## Y6GaSb2Te3 in C2/m
ML-r2SCAN+rVV10 results
predicted Eg^SOC: 0.00 eV

## NdMg2Ni9 in R-3m
ML-r²SCAN results
remark: 4f moments left out
current spin polarisation P: 19 %

## tetragonal BrCl5Rb2Zr in I4mm, #107
ML-r2SCAN+rVV10 shifted to the HSE06 gap results
limiting efficiency of a 0.5-micrometre-thick solar cell based on the direct absorption spectrum: 0.0 %

## rhombohedral S5Sc7Se3 in R3m, #160
ML-r²SCAN results
elastic constant C44: 58.3 GPa